ML-r2SCAN predicts that Te in the Cu matrix (T = 850 K) has a free energy of grain boundary segregation of -0.9 eV.
ML-r2SCAN predicts that Nb in the Co matrix (T = 850 K) has a free energy of grain boundary segregation of -0.5 eV.
ML-r2SCAN predicts that I in the Pt matrix (T = 600 K) has a free energy of grain boundary segregation of -1.0 eV.
ML-r2SCAN gives O in the Al matrix (T = 700 K) a free energy of grain boundary segregation of -0.3 eV.